formula & symmetry & method & second-order elastic constant C$_{12}$ [GPa] \\
\hline
CrHfP & P4/nmm & ML-DFT-r2SCAN & 97 \\
tetragonal In$_{2}$AlTe$_{4}$ & P4/nnc & ML-r2SCAN+rVV10 & 14 \\
Bi4MgSe7 & C2/m & ML-r2SCAN+rVV10 & 23 \\
Mg3In3Sn & P63/m & ML-DFT-r2SCAN & 40 \\
hexagonal GaZnMn$_{4}$C$_{2}$ & P$\bar{6}$m2 & ML-DFT-r2SCAN & 80 \\
Co4Ge3Se5 & Pca21 & ML-DFT-r2SCAN & 55 \\
tetragonal Co$_{5}$Ta$_{8}$Ge$_{5}$B$_{4}$ & P4bm & ML-DFT-r2SCAN & 155 \\
trigonal GaInMnF$_{6}$ & P312 & ML-r2SCAN+U & 46 \\
trigonal SnNi$_{3}$Pd$_{2}$ & P$\bar{3}$m1 & ML-DFT-r2SCAN & 147 \\
LiNaLaTaO5 & P4/nmm & ML-DFT-r2SCAN & 55 \\
MgV2Pt9 & P4/mmm & ML-DFT-r2SCAN & 186 \\
monoclinic ZnAgBa$_{2}$N & P2$_{1}$/m & ML-r2SCAN+rVV10 & 24 \\
monoclinic PdNb$_{2}$S$_{6}$ & C2/m & ML-r2SCAN+rVV10 & 17 \\
monoclinic V$_{3}$NaK$_{2}$O$_{12}$ & Cm & ML-DFT-r2SCAN & 25 \\
monoclinic GaSr$_{3}$As$_{3}$ & C2/m & ML-r2SCAN+rVV10 & 27 \\
trigonal BiNd$_{3}$Se$_{2}$ & P$\bar{3}$m1 & ML-r2SCAN+rVV10 & 37 \\